# Values estimated by a neural network (not calculations)

## Hf6Y3Se13 (Immm)
ML-r2SCAN, quasi-harmonic to first order results
αV/3 at 300 K (r2SCAN): 10.4 10⁻⁶/K